# ML estimates for real and hypothetical materials (not first-principles results)

With ML-r2SCAN meta-GGA, we obtain for Hf5Sn3Ge (P63/mcm) an ε2^inter(1.5 eV) of 20.
With ML-r2SCAN meta-GGA, we obtain for ZrPd5N2 (I4/mmm) an ε2^inter(1.5 eV) of 17.